Estimated by a model fitted to DFT

Ir (100) (Fm-3m) grown on IrO2 (110) (P4_2/mnm) by surrogate r2SCAN+rVV10 -> separation work 2.97 J m⁻²